Output of a DFT surrogate for possibly hypothetical materials (not calculations):

## amorphous Te34Ga26Se40
ML-r²SCAN+rVV10 results
remark: a learned potential made the glass
mean coordination number (MCN): 2.8

## Ca2YCu2GaO7 (space group Ima2)
ML-r²SCAN and HSE06 results
energy-harvesting figure of merit FOM_max: 1.52 GPa

## KSnSe3 (space group P-1)
ML-r²SCAN+rVV10 shifted to the HSE06 gap results
long-wavelength Δn: 0.37

## MnHCl (space group Cmc2_1)
ML-r²SCAN+rVV10 results
Debye temperature from the mean phonon frequency: 873 K